ML estimates for real and hypothetical materials (not simulated directly):

ML-r2SCAN+rVV10 run on Pd(001) coating on TaN-terminated tungsten carbide-type TaN(10−11) (remark: this method failed a lab check) finished: work of separation W_sep = 3.9 J m⁻²
ML-r2SCAN+rVV10 run on W(110) coating on C54-type TiSi2(001) (remark: this method failed a lab check) finished: work of separation W_sep = 4.8 J m⁻²
ML-r2SCAN+rVV10 run on CuPd(110) on Sr-ended SrHfO3(101) (orthorhombic perovskite structure) (remark: this method failed a lab check) finished: work of separation W_sep = 1.2 J m⁻²
ML-r2SCAN+rVV10 run on La(001) coating on C-terminated Ti3AlC(111) (remark: this method failed a lab check) finished: work of separation W_sep = 3.0 J m⁻²
ML-r2SCAN+rVV10 run on Rh(001) coating on MoO2(−101) (remark: this method failed a lab check) finished: work of separation W_sep = 2.3 J m⁻²
ML-r2SCAN+rVV10 run on Pd(001) coating on Sb2O3(100) (remark: this method failed a lab check) finished: work of separation W_sep = 1.0 J m⁻²
ML-r2SCAN+rVV10 run on Pb(111) coating on NaF(001) (remark: this method failed a lab check) finished: work of separation W_sep = 0.3 J m⁻²
ML-r2SCAN+rVV10 run on CuZn(110) coating on TiAl-terminated Ti3AlN(111) (remark: this method failed a lab check) finished: work of separation W_sep = 3.7 J m⁻²
ML-r2SCAN+rVV10 run on Ni(111) coating on TiC(110) (remark: this method failed a lab check) finished: work of separation W_sep = 4.8 J m⁻²
ML-r2SCAN+rVV10 run on RuAl(110) coating on Ti-terminated CaTiO3(010) (remark: this method failed a lab check) finished: work of separation W_sep = 1.6 J m⁻²
ML-r2SCAN+rVV10 run on Al(001) coating on Al-terminated Ti3AlC2(0001) (remark: this method failed a lab check) finished: work of separation W_sep = 2.3 J m⁻²
ML-r2SCAN+rVV10 run on Sr(111) coating on Pb-terminated PbTiO3(100) (remark: this method failed a lab check) finished: work of separation W_sep = 1.1 J m⁻²